Machine-learning estimates, not calculations

The In_Hf–V_Hf complex in monoclinic HfO2 was studied in surrogate HSE, where its complex binding energy (Fermi level at the host's own trapped hole's level, positive if bound) equals 0.46 eV.